* film of Co2MnSi(110) on ThCl4(101): ML-r2SCAN+rVV10 (remark: this method failed a lab check) work of separation 0.60 J/m²
* film of NbAu2(10-11) on BaSe3(100), fit 2: ML-r2SCAN+rVV10 (remark: this method failed a lab check) work of separation 1.97 J/m²